Neural-network predictions for real and hypothetical materials (not calculations)

When the (102) surface of MgSn2Se4 (C2) (from the bulk band edges) is calculated with ML-HSE, the ionization energy is 5.6 eV. When K4LuAl2InF16 (Immm) is calculated with ML-HSE, the electronic contribution to the dielectric constant is 1.9. We ran ML-r²SCAN with HSE06 band edges on Ca2In on Si(111), with segregated S (remark: this method failed a lab check) and found that its electron injection barrier is 0.5 eV. When Rb on Ba's site in Ba2GeTe2Se2 (P21/m) (in the growth that favours it most) is calculated with ML-r²SCAN+rVV10 with HSE06 band edges (remark: further charges may be stable), the E_form (EF at midgap) is 0.0 eV. We ran ML-r²SCAN on a (111)-oriented AlIr2SbO8 surface (#14) and found that its surface energy σ is 1.7 J m-2. When the TiSi2(010) [Cmcm]/MoIn3(001) [P4_2/mnm] contact is calculated with ML-r²SCAN+rVV10 with HSE06 band edges (remark: this method failed a lab check), the electron injection barrier is 0.2 eV. When a Ba3Nb electrode on amorphous SiO2 is calculated with ML-r²SCAN (remark: a learned potential made the glass), the unrelaxed W_sep is 2.9 J m-2. We ran ML-r²SCAN+rVV10 on KScPaNiCl8 (#163) and found that its E_f is -2.1 eV/atom. When MnGePS (#29) is calculated with ML-r²SCANh, the static dielectric constant ε0 is 16. We ran ML-r²SCAN+rVV10 with HSE06 band edges on substitutional Sn on the As site in SrLaAsSe (#160) (in the growth that favours it most) (remark: further charges may be stable) and found that its E_form (EF at midgap) is 1.0 eV. When Li2La3Al3Zn3S13 (#11) is calculated with ML-r²SCAN (remark: without LO-TO splitting), the maximum zone-center phonon frequency (no LO-TO splitting) is 507 cm^-1. When VAsO4·H2O (#15) is calculated with ML-r²SCAN+U (remark: without LO-TO splitting), the maximum zone-center phonon frequency (no LO-TO splitting) is 3345 cm^-1. When Ho8Cu8NiBi3Pt21Pb7 (#186) is calculated with ML-r²SCAN, the plasma frequency ωp is 2.1 eV. We ran ML-r²SCAN+rVV10 with HSE06 band edges on the FeCo(110)/Si(100) contact, lattice match 3 (remark: this method failed a lab check) and found that its electron injection barrier is 0.6 eV. We ran ML-r²SCAN on LaCrS3 (#62) and found that its hole eff. mass is 0.8 m0. We ran ML-r²SCAN on Ac8Pd9Se12 (#122) (remark: without LO-TO splitting) and found that its maximum zone-center phonon frequency (no LO-TO splitting) is 205 cm^-1. We ran ML-r²SCAN+rVV10 on Cs2Ba4Zn5Sn29 (#146) and found that its K0 is 41 GPa. We ran ML-HSE on Na2TiF6 (#136) and found that its electronic contribution to the dielectric constant is 2.0. When C13H16Mg4OSe (#2) is calculated with ML-r²SCAN+rVV10, the me* is 4 m0. When a (10-1)-oriented Cs2Hg3Ge2S8 surface (#5) (from the bulk band edges) is calculated with ML-HSE, the ionization energy is 6.1 eV. When a-Mg15.9Al14.6Zr10.2B3.5O40.8N15.1 is calculated with ML-r²SCAN (remark: a learned potential made the glass), the dielectric constant κ (static) is 13. When 1L-ZrSe3 supported on VS2 is calculated with ML-r²SCAN+rVV10, the unrelaxed work of adhesion is 0.3 J m-2. We ran ML-r²SCAN on Y3NiGa3Si2 (#189) and found that its plasma frequency ωp is 3.4 eV. We ran ML-r²SCAN on a (101)-oriented La3Pt4Zn7 surface (#12) and found that its r²SCAN adsorption energy of HCOO is -3.0 eV.